Approximate values from a learned model for possibly hypothetical materials (not calculations).

| Crystal | Space group | Method | F_vib including zero-point energy at 50 K [meV/atom] |
|---|---|---|---|
| tetragonal CdZnGe2P4 | No. 82 | ML-DFT (r2SCAN) | 42.7 |